Estimates from a network trained on simulations.

triclinic BaFe(BrO₄)₂ (P1̄, #2), calculated at 300 K by ML-r²SCAN+U -> lattice thermal diffusivity 0.6 mm²/s